an ML model of a calculation of effective masses (r²SCAN on HSE06's structure, without spin-orbit coupling) predicts that BaZr(BO3)2 (space group R-3) has a mean hole effective mass mh* of 2.36 mₑ. ML-r²SCAN+rVV10 predicts that C16H6Se6 (space group C2/c) has an effective hole mass of 2.96 mₑ. ML-r2SCAN gives O8SeTiY2 (space group I-4) an effective hole mass of 4.7 mₑ. ML-r2SCAN gives BaCa2Li4N6Si2 (space group C2/m) an effective hole mass of 1.39 mₑ. ML-r2SCAN gives Ca4Ga4O15Sc2Sr2 (space group C2) an effective hole mass of 3.6 mₑ. ML-r²SCAN, averaged at 300 K, over all directions predicts that lithium indium sulfide (space group P3m1) has a mean hole effective mass mh* of 1.36 mₑ. ML-r2SCAN gives LiNdCu2O4 (space group P4/mmm) an effective hole mass of 0.62 mₑ. ML-r²SCAN+rVV10 predicts that LaYAg3BiSe6 (space group R3m) has an effective hole mass of 0.41 mₑ. ML-r²SCAN+rVV10, averaged at 300 K gives GeO5Te (space group P21/c) a mean hole effective mass mh* of 4.3 mₑ. ML-r²SCAN+rVV10 predicts that CsH2PtRb (space group R3m) has an effective hole mass of 9.0 mₑ. ML-r2SCAN gives CuScSe2 (space group R3m) an effective hole mass of 0.52 mₑ. ML-r²SCAN+rVV10 predicts that La2O13S5 (space group P-1) has an effective hole mass of 10.9 mₑ.